Q: What does ML-r2SCAN, quasi-harmonic to first order give for Mn3Sb20B6 (Fm-3m, No. 225)?
A: The mean linear thermal expansion coefficient at 300 K from r2SCAN is 12.1 10⁻⁶/K.

Q: What does ML-r2SCAN+rVV10 give for Rb3USn2Te6 (C2/m)?
A: The E_f is -0.88 eV/atom.

Task: estimate the ML-r2SCAN+rVV10 result for Ag4Ba (I4/mmm, No. 139).
Answer: estimated VBM–CBM gap 0.00 eV

Task: estimate the ML-r2SCAN with HSE06 band edges result for C on N's site in BaZrN2 (P4/nmm) (remark: further charges may be stable).
Answer: donor level (+/0) above E_v 0.45 eV